Machine-learning estimates, not calculations

We ran ML-r2SCAN on Sc migration by the interstitial mechanism in Al2O3 in C2/m (θ-phase, charge +1) and found that its migration barrier is 0.98 eV.

We ran ML-estimated HSE06 on a B-for-Ge substitution complexed with a Sb-for-Ge substitution in rutile germania (remark: shallow levels aren't counted) and found that its E(0/+1) - E_VBM is 0.25 eV.

We ran surrogate HSE06 on Fe on Al's site next to Fe on Al's site in wurtzite AlN in P63mc (remark: shallow levels aren't counted) and found that its E(0/+1) - E_VBM is 0.33 eV.

When As on a lattice site complexed with the Mn interstitial in diamond cubic silicon in Fd3̄m, no. 227 is calculated with ML-predicted HSE06 (remark: shallow levels aren't counted), the E(0/+1) - E_VBM is 0.86 eV.

When a Si-for-Sn substitution complexed with the K interstitial in rutile tin dioxide is calculated with ML-HSE06, the binding energy (positive if bound) for Si_Sn (q = 0) + Kᵢ (q = +1) ⇌ (Si_Sn-Kᵢ) (q = +1) is 0.38 eV.

When O on the Hf site complexed with a W-for-Hf substitution in m-hafnia is calculated with surrogate HSE06, the binding energy (positive if bound) for O_Hf (q = -1) + W_Hf (q = +1) ⇌ (O_Hf-W_Hf) (q = 0) is 1.16 eV.

When a Br-for-O substitution complexed with a C-for-O substitution in c-indium(III) oxide is calculated with surrogate HSE06, the binding energy (positive if bound) for Br_O (q = +1) + C_O (q = +6) ⇌ (Br_O-C_O) (q = +7) is -1.63 eV.

When an In-for-Zn substitution complexed with a Mn-for-Zn substitution in wurtzite zinc oxide is calculated with ML-HSE06, the binding energy (positive if bound) for In_Zn (q = +1) + Mn_Zn (q = 0) ⇌ (In_Zn-Mn_Zn) (q = +1) is 0.1 eV.

When a Nb-for-Mo substitution complexed with the O interstitial in 2H-molybdenum disulphide in P6₃/mmc, no. 194 is calculated with ML-predicted HSE06, the binding energy (positive if bound) for p-type limit, EF = Ev is 0.08 eV.

We ran surrogate HSE06 on a N-for-O substitution complexed with an O interstitial in monoclinic zirconium dioxide in P2₁/c, no. 14 (remark: shallow levels aren't counted) and found that its E(-1/+1) - E_VBM is 2.57 eV.

When v_C-mediated Zr_C diffusion in 3C-silicon carbide (doubly positive) is calculated with surrogate r2SCAN, the migration barrier is 4.84 eV.

When an Ag-for-Ga substitution complexed with an Al-for-Ga substitution in cubic gallium antimonide is calculated with ML-estimated HSE06, the binding energy (positive if bound) for Ag_Ga (q = 0) + Al_Ga (q = 0) ⇌ (Ag_Ga-Al_Ga) (q = 0) is 0.04 eV.

We ran ML-predicted HSE06 on a Se-for-O substitution complexed with a Si-for-Be substitution in wurtzite beryllium oxide in P6₃mc, no. 186 (remark: shallow levels aren't counted) and found that its E(-4/-2) - E_VBM is 9.3 eV.

When an I-for-O substitution complexed with a W-for-Zr substitution in ordered Hf₀.₅Zr₀.₅O₂ in Pc, no. 7 (atomically ordered alloy) is calculated with estimated HSE06 (remark: shallow levels aren't counted), the E(-2/-1) - E_VBM is 4.69 eV.

When a Cu-for-Si substitution complexed with a Na-for-Si substitution in alpha-quartz silica is calculated with ML-estimated HSE06 (remark: shallow levels aren't counted), the E(-2/-1) - E_VBM is 2.89 eV.

When a Mn-for-W substitution complexed with a Na-for-W substitution in 2H-tungsten diselenide in P6₃/mmc, no. 194 is calculated with estimated HSE06, the binding energy (positive if bound) for Mn_W (q = 0) + Na_W (q = -3) ⇌ (Mn_W-Na_W) (q = -3) is 0.81 eV.